Machine-learning estimates, not calculations

ML-r2SCAN+rVV10 predicts that R-3m Y2C(10-14) on Fm-3m SrO(100) (remark: this method failed a lab check: work of separation) has a work of separation of 1.7 J/m².
ML-r2SCAN+rVV10 gives a β-Co (111)/hexagonal VP (10-10) stack a work of separation of 3.3 J/m².
ML-r2SCAN+rVV10 gives a cubic ScNiSb (110)/monoclinic ZrSe₃ (001) stack a work of separation of 1.1 J/m².
ML-r2SCAN+rVV10 gives a rutile-type RuO₂ (110)/cubic PbTe (100) stack (remark: this method failed a lab check: work of separation) a work of separation of 0.9 J/m².
ML-r2SCAN+rVV10 gives a MgCu2-type YPt₂ (110)/palmierite-type Sr₃V₂O₈ (01-12) stack (remark: this method failed a lab check: work of separation) a work of separation of 1.5 J/m².
ML-r2SCAN+rVV10 gives a hexagonal Ti₂InN (10-10)/orthorhombic Mo₂C (101) stack a work of separation of 3 J/m².
ML-r2SCAN+rVV10 gives a pyrochlore Gd₂Sn₂O₇ (110)/orthorhombic inverse perovskite Sr₃SiO (100) stack a work of separation of 1.3 J/m².
ML-r2SCAN+rVV10 predicts that the Pb (001)–MoSi₂ (110) interface (remark: this method has passed no lab check, and failed one on pairs that react) has a work of separation of 1.4 J/m².
ML-r2SCAN+rVV10 gives an AlB2-type ThNi₂ (0001)/body-centered cubic W (111) stack a work of separation of 5 J/m².
ML-r2SCAN+rVV10 gives a MgCu2-type NdPt₂ (110)/tetragonal CuAlSe₂ (110) stack (remark: this method failed a lab check: work of separation) a work of separation of 1.7 J/m².
ML-r2SCAN+rVV10 predicts that an orthorhombic TiGe₂ (010)/cubic Li₂Se (111) stack (remark: this method failed a lab check: work of separation) has a work of separation of 0.4 J/m².
ML-r2SCAN+rVV10 predicts that a tetragonal TiAl (001)/orthorhombic In₄Se₃ (010) stack (remark: this method failed a lab check: work of separation) has a work of separation of 2 J/m².